ML-r2SCAN+rVV10 predicts that orthorhombic Au2O3 (010)/orthorhombic V3B4 (001) (remark: this method failed a lab check) has a work of separation per unit area of 5.6 J/m2.